Estimated by a model fitted to DFT

According to ML-HSE06, a nearest-neighbor Ti_Hf–Cu_Hf pair in hafnium orthosilicate in #141 (remark: shallow levels aren't counted) has a (3-/4-) CTL below the CBM of 2.4 eV. According to ML-HSE06, As on Hf's site next to B on Hf's site in monoclinic HfO2 in P21/c (remark: shallow levels aren't counted) has a (2+/+) CTL below the CBM of 5.11 eV.